B₄H₄KN₃O₅ (P2₁/m) by ML-DFT (r2SCAN) -> r2SCAN gap without the coupling 5.40 eV